ML estimates for real and hypothetical materials (not simulated directly):

[ML-r2SCAN meta-GGA] tetragonal BaRh2Al9 [I41/amd, No. 141]: ε_2^inter(0.5 eV) = 72
[ML-r2SCAN meta-GGA] monoclinic Zr6P5 [C2/m, No. 12]: ε_2^inter(0.5 eV) = 65
[ML-r2SCAN meta-GGA] orthorhombic BaNi2Ti5 [Immm, No. 71]: ε_2^inter(0.5 eV) = 56
[ML-r2SCAN meta-GGA] Nb10In2Sn3Ru10 [Cmcm]: ε_2^inter(0.5 eV) = 43.1
[ML-r2SCAN meta-GGA] rhombohedral Ca2Cu5Zn12 [R-3m, No. 166]: ε_2^inter(0.5 eV) = 162
[ML-r2SCAN meta-GGA] rhombohedral ZnAlSn [R-3m, No. 166]: ε_2^inter(0.5 eV) = 145
[ML-r2SCAN meta-GGA] Y4AgAsO2 [Amm2]: ε_2^inter(0.5 eV) = 26.1
[ML-r2SCAN meta-GGA] tetragonal BaNi5InN2 [P4/mmm, No. 123]: ε_2^inter(0.5 eV) = 38.3